crystal  space group  method  remark  predicted energy gap [eV]
TlZnInF6  Imma  ML-hybrid DFT (HSE06)  -  5.5
CuMg8Cd16Zn7S32  C2  ML-hybrid DFT (HSE06)  -  1.2
Ra3Eu3Bi4Se8F8  Pmmm  ML-hybrid DFT (HSE06)  -  0.4
Ba4SiAs4  P-43n  ML-hybrid DFT (HSE06)  -  1.5
NaRuO2  C2/c  ML-DD-r2SCANH with spin-orbit coupling  -  1.4
SrMnGe6Br16  P312  ML-hybrid DFT (HSE06)  -  3.3
TlAuS  P42/nmc  ML-G0W0 with spin-orbit coupling  -  1.3
Li4In6Si3GeSb2  Cm  ML-GW (G₀W₀@HSE06)  -  0.7
Sn7Se3S4  P1  ML-hybrid DFT (HSE06)  -  1.1
MnNi2AgN  P4/mmm  ML-hybrid DFT (HSE06)  -  0.0
Ba2SrBiO6  P21/c  ML-hybrid DFT (HSE06)  -  0.0
Sr3MgBr3ClO2  Pmm2  ML-DD-r2SCANH with spin-orbit coupling  -  6.6
NaNbSbN  Cmm2  ML-G0W0 with spin-orbit coupling  -  0.4
Bi2OTe2  Cmc21  ML-hybrid DFT (HSE06)  -  1.0
SrSmInS4  Pnma  ML-evGW0  4f levels left out  3.6
Na2Yb2Si2TeO10  P21/c  ML-hybrid DFT (HSE06)  -  3.7
Na2CdSi2S6  Pmn21  ML-hybrid DFT (HSE06)  -  3.9
Zn3CdS4  R3m  ML-evGW0  -  3.2
TiAl4GaO8  P4/mmm  ML-hybrid DFT (HSE06)  -  1.0
Ga2GeTe3  R3m  ML-hybrid DFT (HSE06)  -  0.6
BiOs2O6  P4/mmm  ML-hybrid DFT (HSE06)  -  0.0
Ac2Hf3O9  Ama2  ML-hybrid DFT (HSE06)  -  5.3
La2MgO4  I4/mmm  ML-PBE0  -  4.5
ZnSnP4O12  C2/c  an ML model of an optimally tuned hybrid with spin-orbit coupling  -  6.8